## RhCo5Ti6 in P-62m
ML-r2SCAN results
plasmonic quality factor −ε1/ε2 at 633 nm: 0.00

## ruthenium disulfide (RuS2) in Pbcn
ML-r2SCAN results
33 component of the elastic stiffness tensor in Voigt notation: 377 GPa

## CuNiZr2 in Pm
ML-r2SCAN results
width of the hyperbolic region: 0.000 eV

## CsB3H8 in R32
ML-r2SCAN results
12 component of the elastic stiffness tensor in Voigt notation: 5 GPa

## Ga8Zr3C3N6 in R-3m
ML-r2SCAN results
P-wave velocity VP: 7.33 km s⁻¹

## Zn3Mn2Lu4La6O15 in P2_1/m
ML-r2SCAN results
33 component of the elastic stiffness tensor in Voigt notation: 197 GPa

## Ag3Y3Te2Se4 in P-42_1m
ML-r2SCAN results
predicted volume deformation potential of the band gap aV: 0.36 eV

## RuCrLaSrO6 in P2
ML-r2SCAN results
longitudinal piezoelectric g constant maximised over direction: 8 mV m/N

## Cs3Ta36Pd2O37 in Cmmm
ML-r2SCAN results
cohesive energy: 7.30 eV atom⁻¹

## Mg6Si10B21As15P18 in Cc
ML-r2SCAN+rVV10 and r2SCAN results
m* (hole polaron): 0.48 m₀

## CdMg2Cs3F9 in P-3m1
ML-r2SCAN results
cohesive energy: 4.21 eV atom⁻¹

## Rb2CeCl4F2 in C2/m
ML-HSE06 results
predicted Eg (with SOC): 3.22 eV

## thionyl fluoride (SOF2) in P2_1, interstitial oxygen
ML-HSE06 results
remark: further charges may be stable
donor level (0/1+) below Ec: 5.38 eV

## In3Cu2Sr3 in C2/m
ML-r2SCAN results
lowest plasmon energy: 10.4 eV

## YPt2Sn in P63/mmc
ML-r2SCAN+rVV10 results
ε″ (interband, 1.5 eV): 15.5

## Ga2Pd3Ba in P6/mmm
ML-PBEsol results
Young's modulus: 123 GPa

## Fm-3m MgO (100)/P4/mmm K2PtCl4 (111) stack
ML-r2SCAN+rVV10 results
interface dipole (ID): 0.15 eV

## Cd2Si2AsP3 in C2, S on As's site, in the growth that favours it most
ML-r2SCAN with HSE06 band edges results
remark: further charges may be stable
charge-state -1 formation energy (EF at the VB maximum): 3.61 eV

## In0.125Al0.3125Ga0.5625As/AlAs1−xPx (x = 0.0625) heterojunction on GaAs(001)
ML-HSE06 + SOC results
predicted band gap of In0.125Al0.3125Ga0.5625As: 1.58 eV

## IrAg6Fe8O21 in Fmmm
ML-r2SCAN+U results
resistivity × MFP along the best axis: 49.5 ×10⁻¹⁶ Ω m²

## Mn2HfCs3F13 in P-1
ML-r2SCAN+rVV10 results
CB1–CB2 separation within the CBM spin channel: 0.81 eV

## HgBe5MgTe5Se2 in Pnna, mercury-on-tellurium antisite, growth conditions most conducive to defect formation
ML-r2SCAN+rVV10 with HSE06 band edges results
remark: further charges may be stable
charge-state -1 formation energy (EF at the VB maximum): 4.12 eV

## Sn2Ga2S5 in C2/m
ML-HSE06 results
predicted spin-orbit-corrected direct band-gap energy: 1.33 eV

## KNa2P3O9 in P-1, F on O's site, in the growth that favours it most
ML-r2SCAN with HSE06 band edges results
remark: further charges may be stable
charge-state 0 formation energy (EF at the VB maximum): 2.22 eV